Estimates, from a fitted model

# ML-estimated thermal conductivity λ [W/(cm K)]
Y2SnP | 0.155
Nb4SiS4 | 0.0345
BaMg9Zn2Sb2P6 | 0.0195
YbAgTe2 (Fm-3m, no. 225) | 0.0082
CrSnTe3 | 0.0120
Ba2MgAgF7 | 0.0119
Li2Zn4Cd9O14 | 0.0480
CsPb2I5 | 0.00313
NTi4Ti2AsS4 | 0.062
LaK3Cl6 | 0.0104
CuBiOCl2 | 0.0079
RbPb2F5 | 0.0071
KBiTe2 (Fm-3m, no. 225) | 0.0074
La0.01Ga1.99O3 | 0.113
Cs2SnS3 | 0.0076
Nb2PdSe6 | 0.055